Estimated by a model fitted to DFT

According to ML-predicted HSE06, a C–Ba defect pair (CZr–BaZr) in monoclinic ZrO2 (space group P21/c) (remark: shallow levels aren't counted) has a (2-/4-) transition level above the valence band of 4.65 eV.
According to ML-predicted HSE06, a Li–Y defect pair (Li_i–Y_Hf) in polar orthorhombic HfO2 (space group Pca21) (remark: shallow levels aren't counted) has a (+/0) donor level above the valence band of 0.46 eV.
At the ML-HSE06 level, diffusion of Al-site Ag via Al vacancies in corundum Al2O3 (space group R-3c) (charge state -5) shows a migration barrier of 2.24 eV.